Estimates for ideal, clean interfaces

tetragonal Pd4S(100)/tetragonal YPO4(110) interface
functional: ML-r2SCAN+rVV10
remark: this method failed a lab check: work of separation
work of separation per unit area: 0.84 J m⁻²

Pm-3m LuMg(100) on Fm-3m YH2(111)
functional: ML-r2SCAN+rVV10
work of separation per unit area: 1.55 J m⁻²

cubic NiSi2(110)/cubic Na2S(110) interface
functional: ML-r2SCAN+rVV10
remark: this method failed a lab check: work of separation
work of separation per unit area: 0.59 J m⁻²

R-3m LiCoO2(0001) on Fm-3m Rb2O(111)
functional: ML-r2SCAN+rVV10
work of separation per unit area: 1.11 J m⁻²

cubic PbS(111)/rhombohedral RbLaSe2(11-20) interface
functional: ML-r2SCAN+rVV10
work of separation per unit area: 0.51 J m⁻²

monoclinic TaS3(10-1)/cubic Ta(110) interface
functional: ML-r2SCAN+rVV10
work of separation per unit area: 2.88 J m⁻²

cubic YH2(110)/cubic PtSn2(110) interface
functional: ML-r2SCAN+rVV10
work of separation per unit area: 1.6 J m⁻²

tetragonal FePt(001)/orthorhombic ScAlN2(110) [wurtzite (10-10)] interface
functional: ML-r2SCAN+rVV10
remark: this method failed a lab check: work of separation
work of separation per unit area: 2.5 J m⁻²

cubic C(111)/cubic AlP(111)A interface
functional: ML-r2SCAN+rVV10
work of separation per unit area: 3.38 J m⁻²

cubic YPd3(110)/orthorhombic Ti9Se2(010) interface
functional: ML-r2SCAN+rVV10
work of separation per unit area: 2.93 J m⁻²

hexagonal AlTi4N3(0001)/hexagonal Ti3SiC2(0001) interface
functional: ML-r2SCAN+rVV10
work of separation per unit area: 5.82 J m⁻²

cubic Cu(100)/tetragonal Nd2O2Te(103) interface
functional: ML-r2SCAN+rVV10
remark: this method failed a lab check: work of separation
work of separation per unit area: 1.27 J m⁻²

orthorhombic CuTe(001)/hexagonal Nb3Se4(10-10) interface
functional: ML-r2SCAN+rVV10
work of separation per unit area: 0.85 J m⁻²

orthorhombic CrB4(001)/TiO2(110) [P42/mnm] interface
functional: ML-r2SCAN+rVV10
remark: this method failed a lab check: work of separation
work of separation per unit area: 1.56 J m⁻²

hexagonal TaSi2(10-10)/cubic SmRh(100) interface
functional: ML-r2SCAN+rVV10
work of separation per unit area: 4.46 J m⁻²

Pmn21 TaIrTe4(001) on Fm-3m Co2MnGa(110)
functional: ML-r2SCAN+rVV10
work of separation per unit area: 1.16 J m⁻²